These calculated values have been blurred a little, so none is exact

* α-GaN, Fe_Ga-Be_i complex: approximate HSE06 binding energy of the neutral pair 2.39 eV
* monoclinic HfO2, Ca at a site normally held by Hf directly beside substitutional C on the O site: approximate HSE06 (remark: the host may rearrange around C_O–Ca_Hf(+1)) location of ε(+2/+1) above the valence band edge 2.51 eV
* α-Al2O3 (R-3c), Cl on O's site next to Hf on Al's site: approximate HSE06 (remark: Cl_O–Hf_Al(0) has rearranged away from the named sites; the host may rearrange around Cl_O–Hf_Al(0); the host may rearrange around Cl_O–Hf_Al(-2)) 0/-2 level below the conduction band minimum 0.67 eV
* wurtzite AlN, Ga substituting for Al next to Li in place of one Al atom: approximate HSE06 fixed-charge binding energy (q = +1) -0.02 eV
* quartz (SiO2) (P3221), C on the O site paired with C on the O site: approximate HSE06 (remark: C_O–C_O(-2) has rearranged away from the named sites; C_O–C_O(-4) may not be converged) transition level for -2/-4 relative to the VBM 8.16 eV
* diamond cubic Si, H_i-N_i pair: approximate HSE06 binding energy (positive if they attract) (between neutral defects) 2.8 eV
* β-Ga2O3, Li_Ga substitutional defect in the first coordination shell of a single O vacancy: approximate HSE06 transition level above valence band (+1/0) 1.03 eV
* 3C-SiC (F-43m), O_C-P_Si complex: approximate HSE06 energy gain upon O_C(+1) + P_Si(+1) → O_C–P_Si(+2) -0.18 eV
* bixbyite In2O3 (Ia-3), F on the O sublattice next to Hf at a site normally held by In: approximate HSE06 binding energy with pair and constituents neutral -0.09 eV
* InGaZnO4 (P2/m), Sn at a Ga site beside Li in place of one Zn atom, an ordered alloy: approximate HSE06 +1/0 thermodynamic level (from VBM) 0.27 eV
* cubic GaAs, nearest-neighbor pair of In replacing a Ga atom and a B_Ga substitution: approximate HSE06 binding energy (positive if they attract) (Fermi level at the conduction band's bottom) 0.21 eV
* HfZrO4 (Pc), Sc substituting for Hf next to an extra, interstitial H atom, an ordered alloy: approximate HSE06 binding energy of the complex formed via Sc_Hf(-1) + H_i(-1) → Sc_Hf–H_i(-2) 0.15 eV
* monoclinic ZrO2, C on O's site next to N on O's site: approximate HSE06 (remark: a level of C_O–N_O may be missing) transition level above valence band (+3/+2) 3.25 eV
* 2H-WSe2, substitutional Re on the W site next to the Se vacancy: approximate HSE06 +1/0 level relative to the VBM 0.21 eV
* HfSiO4 (I41/amd), N on O's site next to Si on Hf's site: approximate HSE06 neutral binding energy 0.32 eV
* BeO, interstitially diffusing Pd, q = +2, wurtzite: approximate HSE06 migration barrier (in all three dimensions) 1.2 eV